Mo3V/ZrO2 / ML-r2SCAN (remark: a learned potential made the glass) / W_sep (unrelaxed): 3.04 J/m^2
triclinic CaSi2O5, Na_Ca, at the chemical potential limit most favorable to the defect / ML-r²SCAN with HSE06 band edges (remark: further charges may be stable) / energy of defect formation with the Fermi level at the gap centre: -0.74 eV
amorphous Si36Sb30Se30Te4 / an ML model of a learned potential / ρ: 4.35 g cm⁻³
cubic Hf(SeO3)2 (hafnium selenite) (Pa-3, No. 205), (100) surface plane / ML-r²SCAN+rVV10 / ionization energy: 7.31 eV
monoclinic Ba2Mg5In4Mo (C2/m, No. 12) / ML-r2SCAN / plasma frequency: 2.55 eV
monoclinic La3Ag3Al (C2/m, No. 12) / ML-r2SCAN / plasma frequency: 2.33 eV
crystalline Ta3SbN4/ZrO2 / ML-r2SCAN (remark: a learned potential made the glass) / W_sep (unrelaxed): 1.24 J/m^2
PbTiO3/AgNbO3, (001) orientation, at the in-plane lattice constant of LaSc0.5In0.5O3 / an ML model of a dielectric-dependent hybrid + spin-orbit coupling (remark: this method failed a lab check) / ΔE_v (PbTiO3 relative to AgNbO3): 0.25 eV
cubic Ru3Ir(211) slab (Pm-3n, No. 223) / ML-r2SCAN / work function: 4.82 eV
monolayer HfS2 on NiTe2 / ML-r²SCAN+rVV10 / W_ad (unrelaxed): 0.28 J/m^2
cubic CdZn3Se4 (P-43m, No. 215), H_i / an ML model of the study of a defect (r²SCAN, against HSE06's band edges) (remark: further charges may be stable) / defect formation energy at mid-gap under the most favorable growth conditions: 1.76 eV
monoclinic ZrVO4(11-1) slab (C2/c, No. 15) / ML-r2SCAN / E_ads(H) from r2SCAN: -0.31 eV
hexagonal Sm(0001)/cuprite Cu2O(110) junction / ML-r²SCAN+rVV10 (remark: this method failed a lab check) / work of separation (WoS): 4.00 J/m^2
Sc2TeSe2 (Immm), Zn on Sc's site / ML-HSE06 (remark: further charges may be stable) / (+/0) CTL above the VBM: 0.01 eV
rhombohedral CaLa4Zr2CoO12 (R-3, No. 148), temp. 300 K / ML-r2SCAN / κ_L (isotopically pure): 2.30 W/m·K
monoclinic Ge4SeO3 (Pm, No. 6) / ML-r²SCAN and r²SCAN+rVV10 / ε_s: 16.6